Machine-learning estimates, not calculations

ML-predicted r2SCAN+rVV10 run on Bi2Se3(0001) (R-3m) with a MgCl2(0001) (P-3m1) overlayer finished: work of interfacial separation = 0.17 J/m2
ML-predicted r2SCAN+rVV10 run on SrTiN2(001) (P4/nmm) with a CaO(100) (Fm-3m) overlayer finished: work of interfacial separation = 0.59 J/m2
ML-predicted r2SCAN+rVV10 run on LaCuOSe(101) (P4/nmm) with a Ni3N(11-21) (P6322) overlayer (remark: this method failed a lab check: work of separation) finished: work of interfacial separation = 1.58 J/m2
ML-predicted r2SCAN+rVV10 run on Ta3S2(010) (Aem2) with a WC(11-20) (P-6m2) overlayer finished: work of interfacial separation = 1.53 J/m2
ML-predicted r2SCAN+rVV10 run on Y2C(0001) (R-3m) with a Pd(100) (Fm-3m) overlayer finished: work of interfacial separation = 4.2 J/m2
ML-predicted r2SCAN+rVV10 run on ZnSnF6(01-12) (R-3) with a SrCaSi(001) (Pnma) overlayer finished: work of interfacial separation = 2.1 J/m2
ML-predicted r2SCAN+rVV10 run on CoSb3(110) (Im-3) with a RuO2(110) (P42/mnm) overlayer (remark: this method failed a lab check: work of separation) finished: work of interfacial separation = 1.82 J/m2
ML-predicted r2SCAN+rVV10 run on HfZrO4(110) (P-1) [baddeleyite (110)] with a Sr2PdO3(001) (Immm) overlayer finished: work of interfacial separation = 1.24 J/m2
ML-predicted r2SCAN+rVV10 run on ZnGeN2(010) (Pna21) with a ZnS(110) (F-43m) overlayer finished: work of interfacial separation = 0.83 J/m2
ML-predicted r2SCAN+rVV10 run on P4/mmm CuAu(001) on Cmce KO(110) (remark: this method failed a lab check: work of separation) finished: work of interfacial separation = 1.03 J/m2
ML-predicted r2SCAN+rVV10 run on Pm-3m SrTl(110) on P21/m ZrTe3(001) finished: work of interfacial separation = 1.32 J/m2
ML-predicted r2SCAN+rVV10 run on InSe(0001) (R3m) with a LuRh2(111) (Fd-3m) overlayer (remark: this method failed a lab check: work of separation) finished: work of interfacial separation = 1.7 J/m2